Estimated by a model fitted to DFT

## ZnF2(101)/BaSb2O6(11-20) interface
surrogate r²SCAN+rVV10 results
interface separation energy: 0.97 J m⁻²

## SmRh(100)/Mo2N(101) interface
surrogate r²SCAN+rVV10 results
interface separation energy: 4.71 J m⁻²

## Nb2AlC(0001)/YSi(001) interface
surrogate r²SCAN+rVV10 results
interface separation energy: 3.11 J m⁻²

## Sb(0001) on NaTaO3(120) (orthorhombic perovskite structure)
surrogate r²SCAN+rVV10 results
remark: this method failed a lab check: a work of adhesion's change between two substrates
work of interfacial separation per unit area: 0.28 J m⁻²